Surrogate-model predictions

Formula, Functional, Remark, Work of separation [J/m²]
silver subfluoride (01-11) [P-3m1]/RbSmSe2(10-14) [R-3m] interface, surrogate r2SCAN+rVV10, this method failed a lab check: work of separation, 0.93
Pm-3m NbO(100) on P6/mmm MgB2(10-11), surrogate r2SCAN+rVV10, -, 3.38
arsenic triselenide (010) [P21/c]/RbLuS2(10-14) [R-3m] interface, surrogate r2SCAN+rVV10, -, 0.36
Co2MnGa(110) [Fm-3m]/palladium(110) [Fm-3m] interface, surrogate r2SCAN+rVV10, -, 4.47